1. monoclinic Hf$_{3}$Mn$_{2}$O$_{10}$ (P2$_{1}$/m, No. 11): ML-r²SCAN+U shifted to the HSE06 gap birefringence in the long-wavelength limit 0.121
2. triclinic C$_{6}$H$_{5}$ClN$_{2}$O$_{2}$ (P1, No. 1): ML-r²SCAN+rVV10 shifted to the HSE06 gap birefringence in the long-wavelength limit 0.51